Calculated results with some random noise added

Crystal; Case; Method; Remark; Position of the +5/+3 level above the VBM [eV]
monoclinic HfO2; Sn at a site normally held by Hf next to interstitial N; approximate HSE06; Sn_Hf–N_i(+5) may not be converged; 0.12